The following values are all machine-learning estimates of the named functional's results, rather than calculations or measurements. Some random noise has been added.

Surrogate DFT-HSE06 puts the binding energy (neutral defects, isolated defects minus complex) for a vacancy of S next to Co on Zn's site in zinc-blende ZnS (F-43m) at 1.52 eV.
The surrogate DFT-HSE06 prediction for the binding energy (positive if they attract) (between neutral defects) of the Mg–Se complex (Mg(B)–Se(N)) in hexagonal boron nitride is 6.23 eV.
Entry for a substitutional N atom at the interface between Y3Si5 and SiGe(001) (remark: an idealized interface): surrogate DFT-r2SCAN dopant segregation energy (best interface site relative to the semiconductor interior, negative if the interface is preferred) = about -2.7 eV.
For the MoAl5/Si(111) heterointerface hosting Bi occupying one Si site (remark: an idealized interface), we find the surrogate DFT-r2SCAN interface segregation energy to be -0.79 eV.
Applied to an interface holding Cr at an areal density of 6.9 nm^-2 between Sb(0001) and Re-ended ReB2(0001) (remark: this method has passed no lab check, and failed one on pairs that react), surrogate r²SCAN+rVV10 gives the interfacial work of separation as about 2.9 J/m².
Q: What is the surrogate r²SCAN+rVV10 work of separation for the Pd(001)/TaN-ended tungsten carbide-structured TaN(10-11) junction incorporating O at 3.3 atoms per nm² (remark: this method has passed no lab check, and failed one on pairs that react)? A: about 2.0 J/m².
We report the surrogate DFT-HSE06 binding energy for neutral defects (positive = bound) for Bi on Al's site next to interstitial Zr in zinc-blende AlAs (F-43m) as 1.3 eV.
The table lists the surrogate DFT-HSE06 E_bind for neutral defects (positive means attraction) for a Ca–Cu defect pair (Ca_{Si}–Cu_{Si}) in zinc-blende SiGe (long-range-ordered alloy) as 1.5 eV.
We report the surrogate DFT-HSE06 binding energy (positive if they attract) (between neutral defects) for Li on Ge's site next to Mg on Ge's site in zinc-blende SiGe (F-43m, an ordered alloy) as 2.5 eV.
Evaluating the segregation energy (minimum dopant energy over interface sites minus its energy within the semiconductor) for a substitutional B atom at the junction of a-HfO2 and Ge(001) (remark: an idealized interface; a learned potential made the glass) with surrogate DFT-r2SCAN gives about -2.0 eV.
Surrogate DFT-r2SCAN puts the best-site segregation energy for one As atom in place of a host Si atom at the buried interface of Gd (hcp)-covered SiGe(110) (remark: an idealized interface) at about -1.23 eV.
Property: binding energy (positive if they attract) (between neutral defects); system: C on N's site next to interstitial Cr in h-BN (P63/mmc); surrogate DFT-HSE06 value: 3.88 eV.
For a film of Bi(0001) on C49-structured TiSi2(010) with N at an areal density of 12.4 nm^-2 at the interface (remark: not checked against measurements), the surrogate DFT-r2SCAN relaxed work of separation (impurity left on the energetically preferred surface) is about 0.26 J/m².
Next is a complex of a Mn interstitial and a Zr interstitial (Mn_i–Zr_i) in cubic BAs (F-43m), where surrogate DFT-HSE06 puts the complex binding energy (neutral pair from neutral constituents, energy cost of separating the pair) at 1.63 eV.
